Throughout this document, values are a machine-learned model's estimates of what the named functional would produce, not calculations or measurements. Some random noise has been added.

Density functional theory with ML-estimated HSE06 puts the binding energy (cost of moving the two defects far apart, all species neutral) for the 1NN complex of the Zr interstitial with interstitial Co in bixbyite In2O3 at about 0.45 eV.
This section concerns an extra Pd atom between lattice sites located at the SiGe(001)/alpha-FeSi2 (tetragonal) boundary (remark: an idealized interface), whose dopant segregation energy (positive if the dopant prefers the semiconductor interior to every interface site) in ML-estimated r2SCAN is -1.5 eV.
Density functional theory with ML-estimated r2SCAN+rVV10 puts the relaxed work of adhesion for Bi(0001) in contact with orthorhombic perovskite-type LaScO3(010) across an interface containing 9.9e14 atoms/cm² of Zr (remark: this method failed a lab check: a work of adhesion's change between two substrates) at 2.18 J/m².
The segregation energy (best interface site versus semiconductor bulk, negative values favour pile-up) that ML-estimated r2SCAN assigns to substitutional Ge on the Si site at the boundary between Si(001) and a film of NbCrN (remark: an idealized interface) is about 0.2 eV.
The table lists the ML-estimated HSE06 neutral binding energy (referenced to the two isolated neutral defects, positive if pairing is favoured) for one Ta atom in place of a host Be atom directly beside Ta occupying one Be site in wurtzite BeO as 0.4 eV.
The value we adopt for the ML-estimated HSE06 pairwise binding energy of the nearest-neighbour configuration of the N_Se substitutional defect and an extra Pd atom between lattice sites in bulk 2H-WSe2 (remark: all defects neutral) is about 1.8 eV.
The defect-pair binding energy (all species neutral, positive for attraction) for one Pd atom in an interstitial position and Zr on the Sn sublattice in adjacent positions in the SnO (P4/nmm) lattice, according to ML-estimated HSE06, is about 0.50 eV.
